| Compound | Symmetry | System | Theory | Remark | Result |
|---|---|---|---|---|---|
| amorphous Si–B–La–O–N (20.9 at.% Si, 12.8 at.% B, 5 at.% La, 46.5 at.% O and 14.7 at.% N) | - | - | ML-r²SCAN | a learned potential made the glass | static relative permittivity εr 7.15 |
| amorphous Si–P–In–La–O (15.3 at.% Si, 9.3 at.% P, 5.3 at.% In, 3.3 at.% La and 66.8 at.% O) | - | - | ML-r2SCAN+rVV10 | a learned potential made the glass | Young's modulus of elasticity 60 GPa |
| LaY3Rh4 | P4/mmm | - | ML-r²SCAN | - | modulus of rigidity 30.7 GPa |
| AlN(10-10) with an AuSn overlayer | - | - | ML-r2SCAN with HSE06 band edges | this method failed a lab check | n-type barrier height 2.72 eV |
| Cs2USCl5 | Cmce | - | ML-r2SCAN+U+rVV10 and HSE06 | - | ion-clamped dielectric constant 3.13 |
| Sr5In6 | Cmmm | - | ML-r²SCAN | - | predicted energy band gap 0.00 eV |
| HfC(100) [Fm-3m]/Ge(110) [Fd-3m] interface | - | - | ML-r2SCAN+rVV10 with HSE06 band edges | this method failed a lab check | n-type barrier height 0.54 eV |
| Y2BiInO7 | C2221 | - | ML-r²SCAN | - | static dielectric constant 20.1 |
| Lu3Pt2Ga9(010) | Imm2 | - | ML-RPBE | - | CO adsorption energy (RPBE) -0.85 eV |
| amorphous SbTeSe (atomic ratio Sb:Te:Se = 25:12:63) | - | - | ML-r2SCAN+rVV10 | a learned potential made the glass | Young's modulus of elasticity 18.9 GPa |
| W | - | dilute Zn impurity | ML-r²SCAN | - | solution enthalpy referenced to the pure solute element 1.23 eV |
| Sc2Ta4SiS9 | P4/mmm | - | ML-r²SCAN | - | modulus of rigidity 59 GPa |
| Fm-3m NaCl(100) on Fm-3m PrH2(111) | - | - | ML-r2SCAN+rVV10 | this method failed a lab check | work per unit area to separate the interface into two free surfaces 0.49 J m-2 |
| NaTaWN4 | P-1 | (010) surface | ML-r2SCAN+rVV10 | - | E_vac − E_VBM 5.02 eV |
| TaPd3(10-10) | P3m1 | - | ML-r²SCAN | - | specific surface energy 2.02 J m-2 |
| Sr3Ca12Y | P4/mmm | Sr_Y + Y_Sr antisite pair, charge: 0 | ML-r²SCAN | - | energy required to interchange two atoms on nearby lattice sites -0.05 eV |